ML-r2SCAN gives orthorhombic Y4Sr5Si6O23 (Pmm2) an isotopically pure average lattice thermal conductivity at 300 K (r2SCAN, BTE) of 1.47 W/mK.
ML-r2SCAN+D4 gives Tl6Ga6Mo4Pt15S32 (P21/c) (temperature: 300) an isotopically pure average lattice thermal conductivity at 300 K (r2SCAN, BTE) of 0.70 W/mK.
ML-r2SCAN predicts that orthorhombic RbV2O13I3 (Ima2) (T = 300 K) has a lattice contribution to thermal conductivity in the isotopically pure limit of 1.35 W/mK.
ML-r2SCAN predicts that triclinic ZrYNa4F11 (P-1) (T = 300 K) has a lattice contribution to thermal conductivity in the isotopically pure limit of 1.11 W/mK.
ML-r2SCAN predicts that orthorhombic Ag2As2SeSO12 (Fmm2) (T = 300 K) has a lattice contribution to thermal conductivity in the isotopically pure limit of 1.10 W/mK.
ML-r2SCAN gives rhombohedral Ir2CuMgO6 (R3) an isotopically pure average lattice thermal conductivity at 300 K (r2SCAN, BTE) of 8.7 W/mK.
ML-r2SCAN predicts that tetragonal Ga2CdS4 (P-42m) has an isotopically pure average lattice thermal conductivity at 300 K (r2SCAN, BTE) of 9.7 W/mK.
ML-r2SCAN+rVV10 gives rhombohedral Rh3Bi3Al4Se13 (R3) an isotopically pure average lattice thermal conductivity at 300 K (r2SCAN, BTE) of 1.71 W/mK.
ML-r2SCAN predicts that monoclinic As2InSe4 (C2/c) (T = 300 K) has a lattice contribution to thermal conductivity in the isotopically pure limit of 0.73 W/mK.
ML-r2SCAN+U gives triclinic W3Cr3Al5O21 (P1) (T = 300 K) a lattice contribution to thermal conductivity in the isotopically pure limit of 12.2 W/mK.
ML-r2SCAN gives triclinic Zn6Ce3Si2GeN12 (P1) an isotopically pure average lattice thermal conductivity at 300 K (r2SCAN, BTE) of 7.9 W/mK.
ML-r2SCAN+U gives rhombohedral VCr3O6 (R-3) (T = 300 K) a lattice contribution to thermal conductivity in the isotopically pure limit of 22.5 W/mK.
ML-r2SCAN predicts that tetragonal Mn3Cu2Si3Ag6Rh2S16 (I-4) (T = 300 K) has a lattice contribution to thermal conductivity in the isotopically pure limit of 0.80 W/mK.
ML-r2SCAN predicts that triclinic Al3Sc5O12 (P1) (temperature: 300) has an isotopically pure average lattice thermal conductivity at 300 K (r2SCAN, BTE) of 11.1 W/mK.
ML-r2SCAN gives rhombohedral ZnGdAsO (R-3m) (T = 300 K) a lattice contribution to thermal conductivity in the isotopically pure limit of 6.2 W/mK.
ML-r2SCAN+rVV10 gives HgZn2S3 (Imm2) (temperature: 300) an isotopically pure average lattice thermal conductivity at 300 K (r2SCAN, BTE) of 3.06 W/mK.
ML-r2SCAN+rVV10 predicts that monoclinic Al2MgSiN4 (P2_1) has an isotopically pure average lattice thermal conductivity at 300 K (r2SCAN, BTE) of 102 W/mK.
ML-r2SCAN+rVV10 gives monoclinic WZrO5 (Cc) (temperature: 300) an isotopically pure average lattice thermal conductivity at 300 K (r2SCAN, BTE) of 3.4 W/mK.
ML-r2SCAN gives monoclinic Mo3H16C24N4O9 (C2) an isotopically pure average lattice thermal conductivity at 300 K (r2SCAN, BTE) of 1.78 W/mK.
ML-r2SCAN predicts that trigonal Sn2VNbLuYO12 (P312) has an isotopically pure average lattice thermal conductivity at 300 K (r2SCAN, BTE) of 2.67 W/mK.
ML-r2SCAN predicts that triclinic ZnAg2GeTeS3 (P1) (temperature: 300) has an isotopically pure average lattice thermal conductivity at 300 K (r2SCAN, BTE) of 0.66 W/mK.
ML-r2SCAN+rVV10 gives monoclinic NiAsSe3 (C2/m) (T = 300 K) a lattice contribution to thermal conductivity in the isotopically pure limit of 6.6 W/mK.
ML-r2SCAN+rVV10 predicts that C2H3Cl3 (Pnma) (at 300 K) has a lattice contribution to thermal conductivity in the isotopically pure limit of 1.03 W/mK.
ML-r2SCAN+rVV10 predicts that monoclinic CdTmCsTe3 (C2/m) (T = 300 K) has a lattice contribution to thermal conductivity in the isotopically pure limit of 0.77 W/mK.
ML-r2SCAN predicts that HoMg2Se4 (C2/m) (at 300 K) has a lattice contribution to thermal conductivity in the isotopically pure limit of 2.72 W/mK.
ML-r2SCAN gives CuGeF6 (P-1) (at 300 K) a lattice contribution to thermal conductivity in the isotopically pure limit of 5.1 W/mK.
ML-r2SCAN+D4 predicts that orthorhombic V3SbSe6 (Fmm2) (temperature: 300) has an isotopically pure average lattice thermal conductivity at 300 K (r2SCAN, BTE) of 2.94 W/mK.
ML-r2SCAN gives triclinic Bi4CaO8 (P-1) (temperature: 300) an isotopically pure average lattice thermal conductivity at 300 K (r2SCAN, BTE) of 1.32 W/mK.
ML-r2SCAN predicts that YMoN3 (P21/m) (at 300 K) has a lattice contribution to thermal conductivity in the isotopically pure limit of 11.0 W/mK.
ML-r2SCAN+U gives orthorhombic KMo2P3O12 (Pbcn) (T = 300 K) a lattice contribution to thermal conductivity in the isotopically pure limit of 1.37 W/mK.
ML-r2SCAN+rVV10 predicts that monoclinic C12H19Cl3O2 (P2_1) has an isotopically pure average lattice thermal conductivity at 300 K (r2SCAN, BTE) of 1.10 W/mK.
ML-r2SCAN+rVV10 predicts that rhombohedral Sn3Co2Te3 (R-3) (temperature: 300) has an isotopically pure average lattice thermal conductivity at 300 K (r2SCAN, BTE) of 6.2 W/mK.